ML-r2SCAN+rVV10 predicts that PbNO3F [P21/c] has a stiffness matrix element C$_{12}$ of 28 GPa.